Estimates, from a fitted model

Columns: ML-estimated forbidden gap [eV]; ML-estimated volume per atom [Å³ per atom]; ML-estimated Young's modulus [GPa]
Sr2Cr2Te2O11 is 2.56 13.47 135
Be2NdNbO6 is 4.09 11.09 190
LiBe0.57Zn0.43P is 2.24 14.23 136
monoclinic Al0.51Ga1.49O3 [C2/m] is 5.21 10.13 235
Cs2BiCl6 is 3.07 32.3 14.6
Ba3Ta1.94P0.06Se9 is 1.63 28.4 38.7
Pr2Se0.8S0.2O2 is 3.34 19.41 132
Sr2FeTeBr2O4 is 2.33 19.65 54
CaMg2GaN3 is 2.89 12.95 172
Al0.85Ga0.15P is 2.47 20.4 123
TmNbO4 is 4.89 12.03 173
NaIn(NH2)4 is 3.57 10.34 38.7
RuS1.5Se0.4 is 1.27 15.21 291
Cu3AsS4Cl is 1.76 19.29 64
Y2CoWO6 is 1.25 11.77 183
Li4.8Al0.2TeO6 is 4.68 9.07 133
monoclinic HfAg2O3 [C2/c] is 2.56 14.08 87
Ba2YGaS5 [Cmc21] is 3.09 25.8 68
KFeAs2Cl6O28 is 3.21 14.72 32.5
cubic Pd0.3Hg0.7F2 [Pa-3] is 2.81 14.64 41.2
Ga0.66In0.34P is 2.12 22.0 113
Rb2ZrBr6 is 3.41 34.1 18.1
BiCs3S3 is 2.43 37.5 18.6
RbTb0.2Y0.8S2 is 3.82 27.2 70